Estimated by a model fitted to DFT

{"compound": "rutile titanium dioxide", "system": "Ga substitutional on Ti adjacent to interstitial vanadium", "method": "ML-estimated hybrid DFT (HSE06)", "binding energy ((Ga(Ti)-vanadiumᵢ)²⁺ formed from Ga(Ti)⁻ + vanadiumᵢ³⁺, positive = bound) [eV]": 0.5}
{"compound": "wurtzite AlN", "space_group": "P63mc", "system": "Ga on Al's site next to Ni on Al's site", "method": "ML-hybrid DFT (HSE06)", "binding energy ((Ga(Al)-Ni(Al))²⁻ formed from Ga(Al)⁰ + Ni(Al)²⁻, positive = bound) [eV]": -0.06}
{"compound": "InGaZnO₄ (IGZO)", "space_group": "P2/m", "system": "La(Zn)–Coᵢ complex, an ordered alloy", "method": "estimated hybrid DFT (HSE06)", "binding energy (neutral pair from neutral constituents, positive = bound) [eV]": -0.32}
{"compound": "HfO₂ (hafnium oxide)", "space_group": "Pca2₁", "system": "Al(Hf)–Va(Hf) complex", "method": "surrogate hybrid DFT (HSE06)", "binding energy (EF = Ev + Eg/2, positive = bound) [eV]": -0.02}
{"compound": "3C-SiC", "space_group": "F-43m", "system": "B on C's site next to Mn on C's site", "method": "ML-estimated hybrid DFT (HSE06)", "binding energy ((B(C)-Mn(C))⁰ formed from B(C)⁻ + Mn(C)⁺, positive = bound) [eV]": 0.83}
{"compound": "wurtzite gallium nitride", "space_group": "P6₃mc", "system": "I(N)–Beᵢ complex", "method": "ML-predicted hybrid DFT (HSE06)", "binding energy (neutral pair from neutral constituents, positive = bound) [eV]": 0.59}
{"compound": "diamond-cubic germanium", "system": "Si(Ge)–Kᵢ complex", "method": "surrogate hybrid DFT (HSE06)", "binding energy ((Si(Ge)-Kᵢ)⁺ formed from Si(Ge)⁰ + Kᵢ⁺, positive = bound) [eV]": 0.03}
{"compound": "HfZrO₄ (HZO)", "space_group": "Pc", "system": "Ba(Hf)–Va(Zr) complex, an ordered alloy", "method": "ML-estimated hybrid DFT (HSE06)", "binding energy ((Ba(Hf)-Va(Zr))⁴⁻ formed from Ba(Hf)²⁻ + Va(Zr)²⁻, positive = bound) [eV]": 1.1}
{"compound": "diamond (carbon)", "system": "Al(C)–Cuᵢ complex", "method": "ML-estimated hybrid DFT (HSE06)", "binding energy ((Al(C)-Cuᵢ)⁺ formed from Al(C)⁰ + Cuᵢ⁺, positive = bound) [eV]": 1.22}
{"compound": "β-Ga2O3", "space_group": "C2/m", "system": "Hf on Ga's site next to Sc on Ga's site", "method": "ML-predicted hybrid DFT (HSE06)", "binding energy (neutral pair from neutral constituents, positive = bound) [eV]": 0.09}
{"compound": "hafnon (hafnium silicate)", "system": "Sc(Hf)–Ti(Si) complex", "method": "ML-predicted hybrid DFT (HSE06)", "binding energy ((Sc(Hf)-Ti(Si))³⁻ formed from Sc(Hf)⁻ + Ti(Si)²⁻, positive = bound) [eV]": -0.53}
{"compound": "m-zirconia", "system": "C(O)–P(Zr) complex", "method": "surrogate hybrid DFT (HSE06)", "binding energy ((C(O)-P(Zr))⁻ formed from C(O)²⁻ + P(Zr)⁺, positive = bound) [eV]": 2.25}
{"compound": "A-lanthanum oxide", "system": "Ge(La)–Te(O) complex", "method": "ML-predicted hybrid DFT (HSE06)", "binding energy ((Ge(La)-Te(O))³⁻ formed from Ge(La)³⁻ + Te(O)⁰, positive = bound) [eV]": 1.4}